ML-r2SCAN+rVV10 with HSE06 band edges predicts that orthorhombic YFeO3(100) covered by cubic NaCl(100) has a valence offset (film less substrate) of -1.29 eV.
ML-r2SCAN+rVV10 with HSE06 band edges gives zinc-blende ZnTe(110) covered by emplectite BiCuS2(001) a valence offset (film less substrate) of -0.66 eV.
ML-r2SCAN+rVV10 with HSE06 band edges predicts that rhombohedral LaCuO2(01-12) covered by cubic RuSi(100), fit 2 has a valence offset (film less substrate) of 1.79 eV.
ML-r2SCAN+rVV10 with HSE06 band edges predicts that F-43m GaP(100) on R-3c In2O3(01-12), fit 2 has a valence offset (film less substrate) of 2.27 eV.
ML-r2SCAN+rVV10 with HSE06 band edges predicts that I41/amd TiO2(112) on I-42d CuInS2(110) has a valence offset (film less substrate) of -2.71 eV.
ML-r2SCAN+rVV10 with HSE06 band edges predicts that tetragonal CdSnP2(101) covered by tetragonal BaTe3(100) has a valence offset (film less substrate) of -0.16 eV.
ML-r2SCAN+rVV10 with HSE06 band edges gives cubic Ca3BiN(110) covered by cubic In2O3(110) a valence offset (film less substrate) of -3.36 eV.
ML-r2SCAN+rVV10 with HSE06 band edges predicts that hexagonal BaAgSb(0001) covered by orthorhombic PdF4(100) has a valence offset (film less substrate) of -2.24 eV.
ML-r2SCAN+rVV10 with HSE06 band edges gives monoclinic ZnSiO3(100) covered by monoclinic PaCl5(11-1) a valence offset (film less substrate) of -0.11 eV.
ML-r2SCAN+rVV10 with HSE06 band edges gives tetragonal AgAlS2(110) covered by rock-salt MgO(100), fit 2 a valence offset (film less substrate) of -1.20 eV.
ML-r2SCAN+rVV10 with HSE06 band edges gives P21/c Pb2O3(100) on Fm-3m BaTe(100) a valence offset (film less substrate) of -1.28 eV.
ML-r2SCAN+rVV10 with HSE06 band edges predicts that orthorhombic Sr2Ge(001) covered by monoclinic ZrSe3(001) has a valence offset (film less substrate) of -0.59 eV.
ML-r2SCAN+rVV10 with HSE06 band edges predicts that tetragonal SnO2(101) covered by tetragonal BaCu2O2(100) has a valence offset (film less substrate) of 2.09 eV.
ML-r2SCAN+rVV10 with HSE06 band edges gives orthorhombic Bi2TeO5(100) covered by cubic K2Se(110) a valence offset (film less substrate) of 1.00 eV.
ML-r2SCAN+rVV10 with HSE06 band edges predicts that Pnma YScO3(001) on Pna21 MgGeN2(100) has a valence offset (film less substrate) of -1.21 eV.
ML-r2SCAN+rVV10 with HSE06 band edges predicts that cubic BaSe(100) covered by CaFe2O4-type SrIn2O4(001) has a valence offset (film less substrate) of -1.57 eV.
ML-r2SCAN+rVV10 with HSE06 band edges predicts that orthorhombic Zn2SnO4(001) [spinel (100)] covered by orthorhombic CaZrO3(010), fit 2 has a valence offset (film less substrate) of -0.58 eV.
ML-r2SCAN+rVV10 with HSE06 band edges predicts that P63mc BeO(0001)A on Fm-3m ThO2(111) has a valence offset (film less substrate) of -0.85 eV.
ML-r2SCAN+rVV10 with HSE06 band edges predicts that Pnma CaSnO3(010) on Pnma LaYO3(001) has a valence offset (film less substrate) of -0.86 eV.
ML-r2SCAN+rVV10 with HSE06 band edges gives tetragonal SnO2(100) covered by orthorhombic InPO4(001) a valence offset (film less substrate) of 1.04 eV.
ML-r2SCAN+rVV10 with HSE06 band edges predicts that orthorhombic SnS(100) covered by rhombohedral RbIO3(11-20) has a valence offset (film less substrate) of -2.26 eV.
ML-r2SCAN+rVV10 with HSE06 band edges gives tetragonal BiOBr(001) covered by trigonal MgAl2C2(0001) a valence offset (film less substrate) of 3.23 eV.
ML-r2SCAN+rVV10 with HSE06 band edges predicts that R-3 CaSnO3(0001) on Fd-3m ZnAl2O4(100) has a valence offset (film less substrate) of 0.33 eV.
ML-r2SCAN+rVV10 with HSE06 band edges gives monoclinic TaON(100) covered by antifluorite Na2Te(110) a valence offset (film less substrate) of 1.31 eV.
ML-r2SCAN+rVV10 with HSE06 band edges predicts that anti-Ruddlesden-Popper Ca4P2O(001) covered by cubic In2O3(100) has a valence offset (film less substrate) of -2.80 eV.
ML-r2SCAN+rVV10 with HSE06 band edges gives Ba3SbN(110) [Pnma] covered by rhombohedral Ge4As2Te7(0001) a valence offset (film less substrate) of -0.06 eV.
ML-r2SCAN+rVV10 with HSE06 band edges gives rhombohedral GaBO3(10-11) covered by cubic SrTiO3(110) a valence offset (film less substrate) of 0.96 eV.
ML-r2SCAN+rVV10 with HSE06 band edges gives HgO(11-20) [P63mc] covered by tetragonal PtS(101) a valence offset (film less substrate) of 0.55 eV.
ML-r2SCAN+rVV10 with HSE06 band edges predicts that hexagonal ZnO(10-10) covered by cubic In2O3(100) has a valence offset (film less substrate) of -0.54 eV.
ML-r2SCAN+rVV10 with HSE06 band edges gives F-43m BeSe(111)A on Cmcm Sr3Sn2O7(100) a valence offset (film less substrate) of 2.56 eV.
ML-r2SCAN+rVV10 with HSE06 band edges predicts that tetragonal HgCdTe2(100) [zincblende (110)] covered by rhombohedral BaSnF6(01-12) has a valence offset (film less substrate) of -5.77 eV.
ML-r2SCAN+rVV10 with HSE06 band edges gives Fd-3m Si(110) on I-42d CuBSe2(101) a valence offset (film less substrate) of 0.15 eV.